# ML estimates (not calculations)

When CaPdNi$_{2}$(010) (#63) is calculated with ML-DFT-r2SCAN, the work function is 2.64 eV. We ran ML-DFT-r2SCAN on La$_{2}$CoScO$_{6}$ (#14) and found that its bulk modulus is 184 GPa. When VCo$_{3}$(10$\bar{1}$0) (#194) is calculated with ML-DFT-r2SCAN, the work function is 4.72 eV. When a stack with a mixed oxide of actinium (75%) and cerium (25%) between amorphous SiO$_{2}$ and amorphous HfO$_{2}$ is calculated with ML-DFT-r2SCAN (remark: a learned potential made the glass; this method failed a lab check; the HfO2 is largely crystalline), the threshold shift is -0.563 V. We ran ML-DFT-r2SCAN on an Ir/α-Ga$_{2}$O$_{3}$(0001) Schottky contact and found that its interface energy is 2.64 J/m². When amorphous In73Sn20Zr7 oxide is calculated with ML-r2SCAN+rVV10 (remark: a learned potential made the glass), the formation energy is -1.92 eV/atom. We ran ML-r2SCAN+rVV10 with HSE06 band edges on a film of cubic KMnF$_{3}$(100) on half-Heusler NbFeSb(110) and found that its valence offset (film less substrate) is -2.27 eV. We ran ML-DFT-HSE06 on PrB4 (Pnma) (remark: 4f levels left out) and found that its estimated band gap is 0.00 eV.